Formula, Symmetry, Theory, Spacing of the two lowest CBs [eV]
rhombohedral Mo6HfSmRb5O24, R-3c, ML-r2SCAN meta-GGA, 0.00
orthorhombic InCdYO4, Imma, ML-r2SCAN meta-GGA, 2.35
rhombohedral Ra2NF, R-3m, ML-r²SCAN+rVV10, 2.35
rhombohedral In3Li3Rb4K2Sb6, R-3, ML-r²SCAN+rVV10, 0.30
orthorhombic TiNa2Sb8Se4S11, P2_12_12_1, ML-r²SCAN+rVV10, 0.00
orthorhombic Ga4La2O9, Pbam, ML-r²SCAN+rVV10, 0.70
tetragonal AgBa8As5, I-4, ML-r²SCAN+rVV10, 0.07
monoclinic SrKBO3, C2/m, ML-r2SCAN meta-GGA, 1.56
rhombohedral Sn2RbCsO3, R-3m, ML-r²SCAN+rVV10, 0.13
orthorhombic Sr3As4S9, Pna2_1, ML-r2SCAN meta-GGA, 0.00
orthorhombic SnMgBa2Se5, Cmc2_1, ML-r²SCAN+rVV10, 0.86
orthorhombic FrF3, P2_12_12_1, ML-r2SCAN meta-GGA, 0.00
triclinic Ta9LaTe2O30, P1, ML-r2SCAN meta-GGA, 0.30
orthorhombic GaBe2SrAs2P, Pnma, ML-r2SCAN meta-GGA, 0.08
hexagonal Ca10V3O24Sb3F2, P-6, ML-r2SCAN meta-GGA, 0.03
triclinic Pb2TeS6, P-1, ML-r²SCAN+rVV10, 0.45
triclinic Si17H9ClN2O2, P-1, ML-r²SCAN+rVV10, 0.09
Ba2Sr2BiSbSe, I4mm, ML-r²SCAN+rVV10, 0.31
monoclinic BaP2Se4, Cc, ML-r²SCAN+rVV10, 0.12
TlCdSbBr6, P312, ML-r²SCAN+rVV10, 0.27
Lu2ZnF8, P3, ML-r2SCAN meta-GGA, 1.83
monoclinic C6H8Bi2O2, P2_1/c, ML-r²SCAN+rVV10, 0.01
RbBeVO4, P43, ML-r2SCAN meta-GGA, 0.01
trigonal PtPdBa2O6, P-3m1, ML-r2SCAN meta-GGA, 0.09